Estimates from a network trained on simulations for real and hypothetical materials (not first-principles results).

Calculations on glassy SiAsSe (atomic ratio Si:As:Se = 25:16:59) with ML-r2SCAN+D3 (remark: a learned potential made the glass) yield a formation energy of -0.28 eV/atom.

With ML-r2SCAN, we obtain for a dilute Sn solute in Mo (P63/mmc) a heat of solution from its element of 0.54 eV.

Calculations on the point defect Mgᵢ in Ge₃Si (P4̄m2, tetragonal) with an ML model of the study of a defect (r2SCAN, against HSE06's band edges) (remark: further charges may be stable) yield a defect's formation energy in mid-gap, under the growth that favours it of 2.49 eV.

Calculations on La3Co3Cu3Pd7Rh2 (R-3m) with ML-r2SCAN yield a bulk modulus of 134 GPa.

Calculations on melt-quenched amorphous FeAlTaB (atomic ratio Fe:Al:Ta:B = 49:19:13:19) with ML-r2SCAN (remark: a learned potential made the glass; the modulus is about 15% above a fully relaxed glass's) yield a Young's modulus of 164 GPa.

Calculations on InFe on amorphous ZrO2 with ML-r2SCAN (remark: a learned potential made the glass) yield a unrelaxed work of separation of 0.40 J/m².

Calculations on ZrGa₂O₅ (Cmc2₁, orthorhombic) with ML-r2SCAN (remark: without LO-TO splitting) yield a highest zone-center phonon frequency of 819 cm-1.

With ML-r2SCAN, we obtain for a dilute solid solution of germanium in Pt (platinum) a heat of solution from its element of -0.72 eV.

Calculations on glassy GeSbPS (atomic ratio Ge:Sb:P:S = 37:5:18:40) with ML-r2SCAN+rVV10 (remark: a learned potential made the glass) yield a formation energy of -0.08 eV/atom.

With ML-r2SCAN+rVV10, we obtain for Pm3̄m Cu₃Au (110) on a Fm3̄m Cu (100) substrate, lattice match 3 (remark: this method failed a lab check) a work of separation of 3.28 J/m².

With an ML model of the study of a defect (r2SCAN, against HSE06's band edges), we obtain for interstitial Cu in Sn3GeO8 (Immm) (remark: further charges may be stable) a defect's formation energy in mid-gap, under the growth that favours it of 0.66 eV.

Calculations on a (112)-oriented InAlTi₂ surface (P4/mmm, tetragonal) with ML-r2SCAN+rVV10 yield a surface energy of 1.76 J/m2.